Rough figures, taken from calculations and perturbed at random

monoclinic ZrO2, La on Zr's site next to a vacancy of O
functional: approximate HSE06
defect-pair binding energy for La_Zr(-1) + v_O(0) → La_Zr–v_O(-1): 0.41 eV

wurtzite AlN, Ge on Al's site next to Mg on Al's site
functional: approximate HSE06
binding energy of the pair in charge state +1: -0.01 eV

4H-SiC in P63mc, Si on C's site next to a vacancy of C
functional: approximate HSE06
remark: Si_C–v_C can rearrange into a lower defect
binding energy associated with Si_C(0) + v_C(-1) → Si_C–v_C(-1): 1.45 eV

bixbyite In2O3 in Ia-3, W replacing an In atom beside substitutional Mg on the In sublattice
functional: approximate HSE06
neutral-state association energy: 3.26 eV

polar orthorhombic HfO2, Ti on Hf's site next to interstitial O
functional: approximate HSE06
remark: the host may rearrange around O_i(+2)
pair binding energy at total charge +2: 0.84 eV

bulk 2H-WS2, nearest-neighbour configuration of a vacancy on the W sublattice and an extra H atom between lattice sites
functional: approximate HSE06
energy released by the reaction v_W(-2) + H_i(+1) → v_W–H_i(-1): 1.62 eV

α-quartz SiO2, Mg on Si's site next to a vacancy of O
functional: approximate HSE06
binding energy of the complex formed via Mg_Si(-1) + v_O(+2) → Mg_Si–v_O(+1): 3.96 eV

silicon, 1NN complex of interstitial O with an empty Si lattice site
functional: approximate HSE06
complex binding energy, v_Si(-1) + O_i(0) → v_Si–O_i(-1): 1.58 eV